| Compound | Method | Remark | Work of separation [J/m²] |
|---|---|---|---|
| orthorhombic FeAl<sub>3</sub>Si<sub>2</sub>(100) on a tetragonal AlInP<sub>2</sub>(100) [zincblende (110)] substrate | ML-r²SCAN+rVV10 | this method failed a lab check | 1.59 |